* Co1 Pd3 (R3̄): ML-r2SCAN AU 0.82
* C2 Co1 Gd1 (Amm2): ML-r2SCAN AU 0.41
* C1 Co1 Sc1 (P1): ML-r2SCAN AU 1.03
* C₂₈H₂₄BeN₁₈ (P1̄): ML-r²SCAN+rVV10 AU 4.4